YGa8Si14Pt9Au7 (space group Pm)
functional: ML-DFT (r2SCAN)
lowest plasma frequency ω_p: 1.94 eV

ScMgGe (space group Pnma, no. 62)
functional: ML-DFT (r2SCAN)
lowest plasma frequency ω_p: 2.27 eV

As3P3O8 (space group P3_1, no. 144)
functional: ML-hybrid DFT (HSE06)
V/N: 17.9 A^3/atom

RbLaSiSe4 (space group P212121), at 300 K
functional: ML-r2SCAN+rVV10
phonon thermal conductivity: 0.64 W/(m K)

Rb2USi3O9 (space group P63/m)
functional: ML-r2SCAN+U and HSE06
normal-incidence reflectivity from ε_∞: 0.0559

Ti12O23 (space group P3_121, no. 152)
functional: ML-DFT (r2SCAN)
RMS Fermi velocity: 1.23 ×10⁵ m/s

Sc4RhSi8 (space group Pmm2, no. 25)
functional: ML-DFT (r2SCAN)
reflectance at 633 nm: 53.3 %

Ag3Se2Si3P6 (space group I-43m, no. 217)
functional: ML-DFT (r2SCAN)
predicted lowest direct bandgap including spin-orbit interaction: 0.68 eV

Ge9Pt (space group Pmmm, no. 47)
functional: ML-DFT (r2SCAN)
highest plasma frequency ω_p in any direction: 2.78 eV

Ba4TiInRu2O10 (space group R-3m, no. 166)
functional: ML-DFT (r2SCAN)
longitudinal speed of sound: 5.48 km s⁻¹

amorphous Zn58N27Na15 oxide
functional: ML-r2SCAN+rVV10
remark: a learned potential made the glass
⟨CN_cation⟩: 4.30

TiSnO4 (space group Cm, no. 8)
functional: ML-r2SCAN+U shifted to the HSE06 gap
static refractive index n(0): 2.14

MnRuRhSi (space group F-43m, no. 216)
functional: ML-DFT (r2SCAN)
θ_D: 498 K

Ag3Ni2Zn2 (space group P4/nmm, no. 129)
functional: ML-DFT (r2SCAN)
RMS Fermi velocity: 7.11 ×10⁵ m/s

cubic Ge(110) on top of chalcopyrite CuBS2(101), lattice match 2
functional: ML-r2SCAN+rVV10 with HSE06 band edges
conduction-band offset (Ge minus CuBS2): -0.97 eV

Sr2DyNbO6 (space group P21/c), W on Nb's site, in the growth that favours it most
functional: ML-r2SCAN with HSE06 band edges
remark: further charges may be stable
formation energy at the VBM for charge state -1: 4.81 eV